Lu12Mn6Al (Im-3) by ML-r2SCAN => formation energy -0.01 eV per atom
La3Hf2MgNi9B3 (P6/mmm) by ML-r2SCAN => plasma frequency 3.14 eV
amorphous Y58Lu16P26 by ML-r2SCAN (remark: a learned potential made the glass) => formation energy -0.76 eV/atom
A15 molybdenum, dilute V dopant by ML-r2SCAN => heat of solution from its element -0.26 eV
Ba2ScGaO5 (Cmc21), (100) surface, from the bulk band edges by ML-HSE06 => ionization potential 5.18 eV
Sr6Li2Al2Mo5O24 (R3) by ML-r2SCAN+U => estimated band gap 0.91 eV
ZrNbB4 (P6/mmm), (10-12)-oriented surface by ML-RPBE => adsorption energy of H by RPBE -0.69 eV
monolayer h-BN on RhTe2 by ML-r2SCAN+rVV10 with HSE06 band edges (remark: this method failed a lab check) => electron barrier 3.83 eV